ML estimates for known or invented materials

SnBi2Te3Se [Fd-3m], at 300 K by ML-r²SCAN+rVV10 → frequency at which the normalised accumulated lattice thermal conductivity reaches 50% 23.9 cm-1
monoclinic SnNb2O6 (tin niobate) [No. 9], 300 K by ML-r2SCAN meta-GGA → frequency at which the normalised accumulated lattice thermal conductivity reaches 50% 48.0 cm-1
orthorhombic K2Sb3 [No. 36], 300 K by ML-r²SCAN+rVV10 → frequency at which the normalised accumulated lattice thermal conductivity reaches 50% 22.7 cm-1
monoclinic La2TmAlO6 [No. 14], 300 K by ML-r2SCAN meta-GGA → frequency at which the normalised accumulated lattice thermal conductivity reaches 50% 52.8 cm-1
orthorhombic CaMg2Ga2As4 [No. 29], 300 K by ML-r2SCAN meta-GGA → frequency at which the normalised accumulated lattice thermal conductivity reaches 50% 45.6 cm-1
monoclinic Nd3AsO3 [No. 12], 300 K by ML-r2SCAN meta-GGA → frequency at which the normalised accumulated lattice thermal conductivity reaches 50% 49.2 cm-1
monoclinic TlYHgTe3 [No. 14], 300 K by ML-r2SCAN meta-GGA → frequency at which the normalised accumulated lattice thermal conductivity reaches 50% 19.4 cm-1
orthorhombic ordered Sr0.4Ca0.6Sc2O4 [No. 44], 300 K by ML-r²SCAN+U → frequency at which the normalised accumulated lattice thermal conductivity reaches 50% 72.1 cm-1
monoclinic Ag2In2GeS6 [No. 12], 300 K by ML-r2SCAN meta-GGA → frequency at which the normalised accumulated lattice thermal conductivity reaches 50% 34.6 cm-1
monoclinic GePo2O6 [No. 14], 300 K by ML-r²SCAN+rVV10 → frequency at which the normalised accumulated lattice thermal conductivity reaches 50% 40.2 cm-1
rhombohedral Ba6HoSc(BO3)6 [No. 148], 300 K by ML-r2SCAN meta-GGA → frequency at which the normalised accumulated lattice thermal conductivity reaches 50% 44.0 cm-1
trigonal Ca2ZnAs2 [No. 156], 300 K by ML-r2SCAN meta-GGA → frequency at which the normalised accumulated lattice thermal conductivity reaches 50% 54.0 cm-1
orthorhombic BaYAg3GeSe6 [No. 49], 300 K by ML-r2SCAN meta-GGA → frequency at which the normalised accumulated lattice thermal conductivity reaches 50% 22.3 cm-1
rhombohedral Rb3Lu2Br9 [No. 167], 300 K by ML-r²SCAN+rVV10 → frequency at which the normalised accumulated lattice thermal conductivity reaches 50% 22.2 cm-1
triclinic AlPr2O4Cl [No. 2], 300 K by ML-r2SCAN meta-GGA → frequency at which the normalised accumulated lattice thermal conductivity reaches 50% 52.6 cm-1
HgMg2TeS2 [Cmc21], at 300 K by ML-r²SCAN+rVV10 → frequency at which the normalised accumulated lattice thermal conductivity reaches 50% 30.4 cm-1
cubic Rb3TlS2 [No. 201], 300 K by ML-r²SCAN+rVV10 → frequency at which the normalised accumulated lattice thermal conductivity reaches 50% 18.7 cm-1
triclinic Mn6CrIn6Mo3O24 [No. 2], 300 K by ML-r²SCAN+U → frequency at which the normalised accumulated lattice thermal conductivity reaches 50% 52.9 cm-1
Zn2Lu3CrO8 [R-3m], at 300 K by ML-r²SCAN+U → frequency at which the normalised accumulated lattice thermal conductivity reaches 50% 50.1 cm-1
Y4CrCu3O16 [Cmce], at 300 K by ML-r²SCAN+U → frequency at which the normalised accumulated lattice thermal conductivity reaches 50% 66.3 cm-1
monoclinic AuIr(SO4)2 [No. 12], 300 K by ML-r2SCAN meta-GGA → frequency at which the normalised accumulated lattice thermal conductivity reaches 50% 59.6 cm-1
SrPtF6 [R-3], at 300 K by ML-r2SCAN meta-GGA → frequency at which the normalised accumulated lattice thermal conductivity reaches 50% 34.5 cm-1
Ca3B2As4 [Pnnm], at 300 K by ML-r²SCAN+rVV10 → frequency at which the normalised accumulated lattice thermal conductivity reaches 50% 56.3 cm-1
tetragonal SmMg2H7 [No. 92], 300 K by ML-r2SCAN meta-GGA → frequency at which the normalised accumulated lattice thermal conductivity reaches 50% 60.5 cm-1
tetragonal Rb2SrV4O12 [No. 125], 300 K by ML-r2SCAN meta-GGA → frequency at which the normalised accumulated lattice thermal conductivity reaches 50% 55.3 cm-1
cubic MgPbSnO4 [No. 215], 300 K by ML-r²SCAN+U → frequency at which the normalised accumulated lattice thermal conductivity reaches 50% 46.4 cm-1
orthorhombic LuSbO3 [No. 62], 300 K by ML-r2SCAN meta-GGA → frequency at which the normalised accumulated lattice thermal conductivity reaches 50% 49.7 cm-1
tetragonal LiLaGeO4 [No. 129], 300 K by ML-r2SCAN meta-GGA → frequency at which the normalised accumulated lattice thermal conductivity reaches 50% 66.1 cm-1
monoclinic RbZn(HSeO3)2Br [No. 13], 300 K by ML-r2SCAN meta-GGA → frequency at which the normalised accumulated lattice thermal conductivity reaches 50% 33.6 cm-1
SrGa2Se2O2 [Cccm], at 300 K by ML-r²SCAN+rVV10 → frequency at which the normalised accumulated lattice thermal conductivity reaches 50% 46.9 cm-1
triclinic Sb2OTe2 [No. 2], 300 K by ML-r²SCAN+rVV10 → frequency at which the normalised accumulated lattice thermal conductivity reaches 50% 29.3 cm-1
monoclinic SrB2O4 (strontium metaborate) [No. 14], 300 K by ML-r2SCAN meta-GGA → frequency at which the normalised accumulated lattice thermal conductivity reaches 50% 76.7 cm-1